Estimated by a model fitted to DFT

crystal	method	remark	work of separation [J/m²]
tetragonal FePt(001) covered by hexagonal NbN(10-10)	estimated r²SCAN+rVV10	-	3.5
Pm-3m LaMg(110) on Cmc21 Si2N2O(100)	estimated r²SCAN+rVV10	this method failed a lab check: work of separation	3.6
hcp Os(10-11) covered by cubic LaS(100)	estimated r²SCAN+rVV10	-	2.5
Pnnm OsSb2(101) on P-31m Li2ZrF6(10-10)	estimated r²SCAN+rVV10	-	0.4
P63/mmc PdTe(10-10) on C2/m Ni3Sn4(20-1)	estimated r²SCAN+rVV10	-	1.3
cubic MgAl2O4(110) covered by hexagonal PdTe(10-10)	estimated r²SCAN+rVV10	this method failed a lab check: work of separation	0.7
tetragonal Ti2N(111) covered by tetragonal ZrAl3(001)	estimated r²SCAN+rVV10	-	3.6
P-3m1 TiSe2(0001) on P63/mmc Hf(10-11)	estimated r²SCAN+rVV10	-	2.6